Predictions of a model fitted to DFT (not calculations):

AgCdAlS$_{3}$ (space group Cm, #8) | ML-r2SCAN+rVV10 and r2SCAN | elastic constant (C44) 21.4 GPa